Surrogate-model predictions

Within ML-estimated r²SCAN, vacancy-mediated Nb diffusion on the Ga sublattice in wurtzite gallium(III) nitride (q = -3) is found to have a migration barrier of 2.47 eV. Vacancy-mediated Cl diffusion on the O sublattice in hexagonal lanthana (q = +3) was studied in estimated r²SCAN, where its migration barrier equals 0.85 eV. Within ML-predicted r²SCAN, B migration by the interstitial mechanism in YF3 in Pnma (orthorhombic, charge +1) is found to have a migration barrier of 1.06 eV. Mn migration by the interstitial mechanism in BAs in F-43m (zinc-blende, charge 0) was studied in surrogate r²SCAN, where its migration barrier equals 1.79 eV.